Calculated results with some random noise added

- cubic C (carbon) in Fd3̄m, no. 227, substitutional beryllium dopant (BeC): approximate HSE (-/2-) level relative to the valence band maximum 2.23 eV
- 4H-silicon carbide, substitutional aluminum on the silicon site paired with substitutional beryllium on the silicon site (AlSi–BeSi): approximate HSE (-/2-) level relative to the valence band maximum 0.76 eV
- C-type scandia, substitutional fluorine on the oxygen site paired with substitutional nitrogen on the oxygen site (FO–NO): approximate HSE (-/2-) level relative to the valence band maximum 6.19 eV
- hexagonal La2O3 in P-3m1, Ge on La's site next to Zr on La's site: approximate HSE (remark: Ge_La–Zr_La(0) has rearranged away from the named sites; the host may rearrange around Ge_La–Zr_La(0)) (0/2-) level relative to the valence band maximum 4.16 eV
- tetragonal SrTiO3 in I4/mcm, Al on Ti's site next to Na on Sr's site: approximate HSE (remark: sensitive to the host's soft mode; the perfect host can distort, which the reference lacks; the host may rearrange around Al_Ti–Na_Sr(0)) (0/2-) level relative to the valence band maximum 0.27 eV
- zincblende gallium arsenide in F4̄3m, no. 216, arsenic on the gallium site paired with substitutional tin on the gallium site (AsGa–SnGa): approximate HSE (2+/+) level relative to the valence band maximum 0.77 eV
- zircon-type ZrSiO₄, substitutional fluorine on the oxygen site paired with substitutional nitrogen on the oxygen site (FO–NO): approximate HSE (remark: the host may rearrange around F_O–N_O(-2)) (0/2-) level relative to the valence band maximum 5.61 eV
- c-indium(III) oxide, substitutional silicon on the indium site paired with a native oxygen interstitial (Si_{In}–Oᵢ): approximate HSE (2+/+) level relative to the valence band maximum 0.68 eV